Machine-learning estimates, not calculations

compound  theory  remark  work of separation [J/m²]
film of TiIr$_3$(100) on RbHoS$_2$(11$\bar{2}$0)  estimated r2SCAN+rVV10  this method failed a lab check: work of separation  1.81
film of Hf$_3$AlN(001) on Zr$_2$Se(010)  estimated r2SCAN+rVV10  -  2.8
film of Pd(110) on ZrNi$_3$(10$\bar{1}$0)  estimated r2SCAN+rVV10  -  4.34
Fd-3m HfW2(110) on R-3m Ti5Al2C3(0001)  estimated r2SCAN+rVV10  -  4.53
P63/mmc Tl(10-10) on Pmc21 InGaN2(010) [wurtzite (10-10)]  estimated r2SCAN+rVV10  this method failed a lab check: work of separation  1.38
film of Co$_2$B(101) on ZrN(100)  estimated r2SCAN+rVV10  -  3.22
film of Bi$_3$Se$_4$(0001) on hexagonal CdS(11$\bar{2}$0)  estimated r2SCAN+rVV10  this method failed a lab check: work of separation  0.23
film of YB$_{12}$(111) on CdTe(100)  estimated r2SCAN+rVV10  this method failed a lab check: work of separation  1.37